# Output of a DFT surrogate (not calculations)

Q: What does ML-r2SCAN+U shifted to the HSE06 gap give for Zn2Co(TeO3)2Cl2 (Pnnm)?
A: The n_∞ is 1.93.